Machine-learning estimates, not calculations

At the estimated r2SCAN+rVV10 level, a LaOBr(001)/cubic CdSe(110) stack shows a work of separation (WoS) of 0.3 J m⁻². According to estimated r2SCAN+rVV10, a Cu(110)/ZrW2(100) stack has a work of separation (WoS) of 4.2 J m⁻². At the estimated r2SCAN+rVV10 level, a Pr2O2S(0001)/LaOCl(001) stack shows a work of separation (WoS) of 0.4 J m⁻². According to estimated r2SCAN+rVV10, a HfB2(0001)/Ta2AlC(0001) stack has a work of separation (WoS) of 7.9 J m⁻².